Ca3Ru4Ge4 (I-43m) by ML-DFT (r2SCAN) => estimated band gap 0.0 eV